Estimates for ideal, clean interfaces

| crystal | theory | remark | work of separation W_sep [J m⁻²] |
|---|---|---|---|
| ε-Cu15Si4(110)/cubic Ca3SnO(110) interface | ML-r2SCAN+rVV10 | this method failed a lab check: work of separation | 1.89 |
| P41212 Ti5Si4(101) on Pm-3n V3Si(100) | ML-r2SCAN+rVV10 | - | 4.13 |
| fcc Pt(100)/InSe(0001) [P-6m2] interface | ML-r2SCAN+rVV10 | this method failed a lab check: work of separation | 1.21 |
| cubic Mo3Ga(111)/cubic LaSn3(111) interface | ML-r2SCAN+rVV10 | - | 3.01 |
| Fm-3m ZrB12(100) on R-3m CdCN2(01-12) | ML-r2SCAN+rVV10 | this method failed a lab check: work of separation | 1.41 |
| bcc Ta(100)/monoclinic Zn3Mo2O9(001) interface | ML-r2SCAN+rVV10 | this method failed a lab check: work of separation | 3.14 |
| hexagonal Ti2GaC(0001)/tetragonal CaHCl(001) interface | ML-r2SCAN+rVV10 | this method failed a lab check: work of separation | 0.84 |
| hexagonal NiSb(10-10)/orthorhombic IrSi(101) interface | ML-r2SCAN+rVV10 | - | 1.63 |
| fcc Pt(110)/orthorhombic SrRuO3(100) interface | ML-r2SCAN+rVV10 | - | 2.83 |
| Fm-3m PtSn2(110) on Pnma YF3(111) | ML-r2SCAN+rVV10 | this method failed a lab check: work of separation | 0.4 |
| hexagonal Hf2S(0001)/hexagonal CuS(0001) interface | ML-r2SCAN+rVV10 | - | 4.64 |
| Tl(0001) on MgO(001) (rock salt structure) | ML-r2SCAN+rVV10 | this method failed a lab check: a work of adhesion's change between two substrates | 0.41 |